Machine-learning estimates, not calculations

LaNi₂(100) (Fd3̄m)/Ca₄As₂O(001) (I4/mmm) was studied in ML-predicted r²SCAN+rVV10 (remark: this method failed a lab check: work of separation), where its work of interfacial separation equals 1.42 J/m2. Within ML-predicted r²SCAN+rVV10, Fm-3m Co(110) on I-42d CuGaS2(110) (remark: this method failed a lab check: work of separation) is found to have a work of interfacial separation of 2.09 J/m2. Cr₂AlC(0001) (P6₃/mmc)/MoO₂(100) (P4₂/mnm) was studied in ML-predicted r²SCAN+rVV10, where its work of interfacial separation equals 3.59 J/m2. P63/mmc Hf(10-11) on Cmcm La3TaO7(001) was studied in ML-predicted r²SCAN+rVV10 (remark: this method failed a lab check: work of separation), where its work of interfacial separation equals 2.3 J/m2. I41/amd YSi2(101) on Fddd RuAl2(101) was studied in ML-predicted r²SCAN+rVV10 (remark: this method failed a lab check: work of separation), where its work of interfacial separation equals 2.46 J/m2. Within ML-predicted r²SCAN+rVV10, Ru(0001) (P6₃/mmc)/CoAl(110) (Pm3̄m) is found to have a work of interfacial separation of 5.02 J/m2. Within ML-predicted r²SCAN+rVV10, LaCuOSe(101) (P4/nmm)/Al₂O₃(0001) (R3̄c) is found to have a work of interfacial separation of 1.43 J/m2. Within ML-predicted r²SCAN+rVV10, Pt(100) (Fm3̄m)/Bi₂Al₄O₉(001) (Pbam) (remark: this method failed a lab check: work of separation) is found to have a work of interfacial separation of 1.03 J/m2.